CaPd$_7$As$_2$ in I4/mmm, #139 was studied in ML-r²SCAN, where its elastic shear modulus equals 36.3 GPa. LiPrGe in P-62m, #189 was studied in ML-r²SCAN, where its elastic shear modulus equals 41.5 GPa. Within ML-r²SCAN, Sc2Ni3Cu4 in Fmmm is found to have an elastic shear modulus of 57 GPa. Within ML-r²SCAN, Hf$_3$Si$_5$ in I4$_1$/amd, #141 is found to have an elastic shear modulus of 92 GPa.